| crystal | theory | remark | electron barrier height [eV] |
|---|---|---|---|
| 1L-BiOBr on a Ta$_2$Se electrode | ML-r2SCAN+rVV10 with HSE06 band edges | this method failed a lab check | -0.41 |
| 1L-ZrS$_2$ on a HfTe$_2$ electrode | ML-r2SCAN+rVV10 with HSE06 band edges | this method failed a lab check | 0.26 |
| 1L-SnS on a RuO$_2$(110) electrode | ML-r2SCAN+rVV10 with HSE06 band edges | this method failed a lab check | 1.25 |
| monolayer phosphorene on Ru(0001) | ML-r2SCAN+rVV10 with HSE06 band edges | this method failed a lab check | 0.51 |
| 1L-Bi$_2$Se$_3$ on a Sb(0001) electrode | ML-r2SCAN+rVV10 with HSE06 band edges | this method failed a lab check | -0.72 |
| 1L-HfSe$_2$ on a V(110) electrode | ML-r2SCAN+rVV10 with HSE06 band edges | this method failed a lab check | 0.27 |
| 1L-GeS on a Ru(0001) electrode | ML-r2SCAN+rVV10 with HSE06 band edges | this method failed a lab check | 0.87 |
| monolayer InSe on Mo(111) | ML-r2SCAN+rVV10 with HSE06 band edges | this method failed a lab check | 1.00 |
| 1L-BiOBr on a ZrN(100) electrode | ML-r2SCAN+rVV10 with HSE06 band edges | this method failed a lab check | -0.87 |
| 1L-Bi$_2$Te$_3$ on a Pd(110) electrode | ML-r2SCAN+rVV10 with HSE06 band edges | this method failed a lab check | -0.34 |
| 1L-GeSe on an As(0001) electrode | ML-r2SCAN+rVV10 with HSE06 band edges | this method failed a lab check | 1.16 |
| 1L-WSi$_2$N$_4$ on a 1T-TaSe$_2$ electrode | ML-r2SCAN+rVV10 with HSE06 band edges | this method failed a lab check | 2.01 |